{"formula": "Li₂N₅Ti₂V", "sg": "No. 40", "xc": "ML-r2SCAN", "effective hole mass [m₀]": 0.76}
{"formula": "Co₃MgO₂₄P₈ (101̄)", "sg": "No. 5", "case": "from the bulk band edges", "xc": "ML-HSE06", "E_vac − E_VBM [eV]": 8.45}
{"formula": "Cr(110) bonded to zinc blende-type SiC(110)", "xc": "ML-r2SCAN+rVV10 with HSE06 band edges", "n-SBH [eV]": 0.51}
{"formula": "GaN(0001̄)–ScNiGa₂ interface", "xc": "ML-r2SCAN with HSE06 band edges", "remark": "this method failed a lab check", "n-SBH [eV]": 0.74}
{"formula": "InP3 on SiGe(110)", "xc": "ML-r2SCAN", "interface energy [J m-2]": 0.66}
{"formula": "Al₃Ge₄InSe₁₂", "sg": "No. 12", "xc": "ML-r2SCAN+rVV10", "me* [m₀]": 0.43}
{"formula": "Sr₂AlTaO₆ (strontium aluminum tantalate)", "sg": "No. 123", "xc": "ML-r2SCAN", "shear modulus G [GPa]": 126}
{"formula": "Gd₂Hf₂O₅S₂", "sg": "No. 139", "xc": "ML-HSE06", "high-frequency dielectric constant": 4.69}
{"formula": "Ba₄Zn", "sg": "No. 139", "xc": "ML-r2SCAN", "plasma frequency ωp [eV]": 2.11}
{"formula": "HfNV", "sg": "No. 156", "xc": "ML-r2SCAN", "bulk resistivity at room temperature [μΩ·cm]": 27.8}
{"formula": "Ag2BeSiSe4", "sg": "I-4", "xc": "ML-r2SCAN+rVV10", "isotopically pure average lattice thermal conductivity at 300 K (r2SCAN, BTE) [W m⁻¹ K⁻¹]": 0.75}
{"formula": "MnNi₂O₆Sn", "sg": "No. 146", "case": "Mn_{Ni} center", "xc": "ML-DD-RSH-CAM", "remark": "further charges may be stable", "transition level ε(+1/0) measured from the VBM [eV]": 2.11}